Surrogate-model predictions

| Formula | Theory | Remark | Work of separation [J/m²] |
|---|---|---|---|
| AlAs(110) [F$\bar{4}$3m]/RbDyS$_2$(0001) [R$\bar{3}$m] interface | ML-estimated r2SCAN+rVV10 | - | 0.18 |
| ScAlN$_2$(010) [Pmc2$_1$] [wurtzite (10-10)]/Ba$_2$OTe(001) [P4/nmm] interface | ML-estimated r2SCAN+rVV10 | - | 1.29 |
| α2-Ti3Al(10-10)/hexagonal BaNiO3(10-10) | ML-estimated r2SCAN+rVV10 | this method failed a lab check: work of separation | 5.3 |
| I4/mmm ZrH2(101) on Fm-3m Co(110) | ML-estimated r2SCAN+rVV10 | - | 3.13 |
| Fm-3m Cu(100) on Immm Rb2PtS2(011) | ML-estimated r2SCAN+rVV10 | this method failed a lab check: work of separation | 0.76 |
| TiTc(111) [Pm$\bar{3}$m]/In(001) [I4/mmm] interface | ML-estimated r2SCAN+rVV10 | - | 2.93 |
| SrHfO$_3$(010) [Pnma]/InPS$_4$(100) [I$\bar{4}$] interface | ML-estimated r2SCAN+rVV10 | - | 0.39 |
| Ru(0001) [P6$_3$/mmc]/K(110) [Im$\bar{3}$m] interface | ML-estimated r2SCAN+rVV10 | - | 1.21 |
| TaAs(101) [I4$_1$md]/NbIr(100) [P4/mmm] interface | ML-estimated r2SCAN+rVV10 | - | 3.91 |
| Pd(110) [Fm$\bar{3}$m]/ThTe(110) [Pm$\bar{3}$m] interface | ML-estimated r2SCAN+rVV10 | - | 4.38 |
| ScGe(001) [Cmcm]/HfO$_2$(001) [Pbca] interface | ML-estimated r2SCAN+rVV10 | this method failed a lab check: work of separation | 1.91 |
| Pnma IrSi(101) on I41/a SrZnF4(101) | ML-estimated r2SCAN+rVV10 | this method failed a lab check: work of separation | 1.35 |
| F-43m BeTe(111)A on P4/mmm K2PdCl4(100) | ML-estimated r2SCAN+rVV10 | - | 0.21 |
| CaCl$_2$(110) [Pnnm]/PbF$_2$(110) [Fm$\bar{3}$m] interface | ML-estimated r2SCAN+rVV10 | - | 0.52 |
| I-42m Cu2CdGeTe4(001) on Pna21 ZnCl2(010) | ML-estimated r2SCAN+rVV10 | - | 0.53 |
| TiB(001) [Pnma]/Sc$_2$Si$_2$O$_7$(010) [C2/m] interface | ML-estimated r2SCAN+rVV10 | this method failed a lab check: work of separation | 2.2 |